{"formula": "(0 0 1) Pd6YGdO12 surface", "sg": "I-42m", "xc": "ML-r²SCAN", "work function [eV]": 5.52}
{"formula": "film of HfSe3 (001) on tetragonal HfO2 (001), coincidence cell 2", "xc": "ML-r2SCAN+rVV10 with HSE06 band edges", "valence offset (film less substrate) [eV]": 2.97}
{"formula": "(4 0 1) Sn4Au3As surface", "sg": "Cmmm", "xc": "ML-r²SCAN", "work function [eV]": 4.38}
{"formula": "NiPbRb2F6", "sg": "Fm-3m", "xc": "ML-HSE06", "estimated band gap [eV]": 5.47}
{"formula": "(1 1 1) AuMo6InN6 surface", "sg": "P-43m", "xc": "ML-r²SCAN", "surface energy [J/m2]": 1.37}
{"formula": "Be3GeAs2Te2", "sg": "P-4m2", "case": "Co_{Te}", "xc": "ML-r2SCAN with HSE06 band edges", "remark": "further charges may be stable", "transition level above valence band (0/-1) [eV]": 0.49}
{"formula": "Ti2AlAgO6", "sg": "C2/c", "xc": "ML-r²SCAN", "remark": "without LO-TO splitting", "top optical phonon [cm-1]": 903}
{"formula": "InZnSr4", "sg": "P4/mmm", "xc": "ML-r²SCAN", "phonon-limited resistivity at 300 K [μΩ cm]": 36.7}
{"formula": "calcium (Ca)", "sg": "Im-3m", "case": "dilute Co dopant", "xc": "ML-r²SCAN", "heat of solution from its element [eV]": 1.10}
{"formula": "NiK2O2", "sg": "Immm", "xc": "ML-r2SCAN+U", "energy of formation [eV/atom]": -1.30}
{"formula": "Cu (111)/ML SnSe junction", "xc": "ML-r2SCAN+rVV10 with HSE06 band edges", "remark": "this method failed a lab check", "electron barrier [eV]": 0.71}
{"formula": "(02-21) Hf4CsON5 surface", "sg": "R-3m", "xc": "an ML model of the study of adsorption in HSE06 (starting from r2SCAN's structures)", "adsorption energy of CO by HSE06 [eV]": -1.21}